ML estimates for real and hypothetical materials (not first-principles results).

Compound & Space group & Functional & Result \\
\hline
PbPaVO5 & C2/c & ML-DFT-r2SCAN & hole eff. mass 3.5 m_e \\
Sn$_{14}$H$_{15}$S$_{2}$NO$_{4}$ & P3m1 & ML-r2SCAN+rVV10 & hole eff. mass 1.36 m_e \\
K$_{3}$Ag$_{3}$Hg$_{3}$Br$_{4}$F$_{8}$ & P$\bar{1}$ & ML-r2SCAN+U+rVV10 & hole eff. mass 4.2 m_e \\
CaPt2P3 & P21/c & ML-DFT-r2SCAN & hole eff. mass 0.44 m_e \\
ZnZr$_{2}$Sn$_{2}$O$_{7}$ & P3m1 & ML-r2SCAN+rVV10 & hole eff. mass 1.64 m_e \\
SrMnGeO$_{5}$ & C2/m & ML-r2SCAN+U & hole eff. mass 3.3 m_e \\
CsRbLuAgBr$_{6}$ & Pccm & ML-r2SCAN+rVV10 & hole eff. mass 1.89 m_e \\
Li3GdI3Br3 & R3 & ML-r2SCAN+rVV10 & hole eff. mass 1.55 m_e \\
CCrScS4 & Cm & ML-DFT-r2SCAN & hole eff. mass 1.66 m_e \\
CsTeF$_{6}$ & R$\bar{3}$m & ML-DFT-r2SCAN & hole eff. mass 13.8 m_e \\
B$_{6}$AsH$_{10}$N$_{7}$ & C2/c & ML-r2SCAN+rVV10 & hole eff. mass 4.0 m_e \\
NaBr·H$_{2}$O & Pmma & ML-r2SCAN+rVV10 & hole eff. mass 2.52 m_e \\
SrSbO4 & Pbcn & ML-r2SCAN+U & hole eff. mass 8.0 m_e \\
C$_{8}$H$_{4}$BrNO$_{3}$ & P$\bar{4}$2$_{1}$c & ML-r2SCAN+rVV10 & hole eff. mass 6.7 m_e \\
Ca$_{4}$Mg$_{2}$SiAsN$_{7}$ & Cc & ML-DFT-r2SCAN & hole eff. mass 1.92 m_e \\
SrYAgTe2Se & C2/m & ML-r2SCAN+rVV10 & hole eff. mass 0.51 m_e \\
Sr$_{3}$CoHf$_{2}$O$_{9}$ & P$\bar{3}$m1 & ML-DFT-r2SCAN & hole eff. mass 2.58 m_e \\
CaHg5Br12 & Cm & ML-r2SCAN+rVV10 & hole eff. mass 3.04 m_e \\
Sn$_{8}$Si$_{4}$TeSe$_{5}$S$_{10}$ & P1 & ML-DFT-r2SCAN & hole eff. mass 1.52 m_e \\
RaCuBi3P3O14 & Pnma & ML-r2SCAN+U & hole eff. mass 10.2 m_e \\
MnAl2I2Cl6 & C2/m & ML-r2SCAN+rVV10 & hole eff. mass 7.3 m_e \\
NiMn$_{2}$SnO$_{6}$ & P1 & ML-r2SCAN+U & hole eff. mass 1.77 m_e \\
Mg2SnS4 & Imma & ML-r2SCAN+rVV10, averaged at 300 K & average hole effective mass 1.23 m_e \\
AgCuBr$_{2}$ & Cm & ML-r2SCAN+rVV10 & hole eff. mass 1.61 m_e \\